Estimated by a model fitted to DFT

P63/mmc Zn(0001) grown on Pnma Ru4Si3(001) by ML-r²SCAN+rVV10 -> work of separation W_sep 2.78 J m-2
P63mc MoN(11-20) on P63/mmc RhTe(10-10) by ML-r²SCAN+rVV10 -> work of separation W_sep 1.56 J m-2
Pm-3m TaIr3(100) grown on Fm-3m InTe(100) by ML-r²SCAN+rVV10 -> work of separation W_sep 2.56 J m-2
I4/m Zr5Te4(110) grown on Fm-3m KCl(110) by ML-r²SCAN+rVV10 (remark: this method failed a lab check: work of separation) -> work of separation W_sep 0.42 J m-2
Pbcn Rh2S3(010) grown on F-43m ScNiSb(110) by ML-r²SCAN+rVV10 -> work of separation W_sep 2.51 J m-2
P4/mmm CoPt(100) grown on I4/mcm Fe2B(211) by ML-r²SCAN+rVV10 -> work of separation W_sep 4.23 J m-2
I4/mcm W2B(101) grown on I4/mmm NbPd3(112) by ML-r²SCAN+rVV10 -> work of separation W_sep 4.37 J m-2
Pmn21 WTe2(001) grown on Pm-3m CuAu3(110) by ML-r²SCAN+rVV10 -> work of separation W_sep 0.97 J m-2
Pmc21 AlGaN2(100) [wurtzite (11-20)] grown on I-42d ZnGeP2(100) by ML-r²SCAN+rVV10 -> work of separation W_sep 1.71 J m-2
Pm-3m TbHg(110) on Cmc21 BaZnF4(010) by ML-r²SCAN+rVV10 (remark: this method failed a lab check: work of separation) -> work of separation W_sep 0.87 J m-2
Pm-3m Ni3Si(100) grown on I4/mmm Ba2PbO4(001) by ML-r²SCAN+rVV10 (remark: this method failed a lab check: work of separation) -> work of separation W_sep 1.88 J m-2
C2/m TaSb2(10-1) grown on P63/mmc MoTe2(0001) by ML-r²SCAN+rVV10 (remark: this method failed a lab check: work of separation) -> work of separation W_sep 0.33 J m-2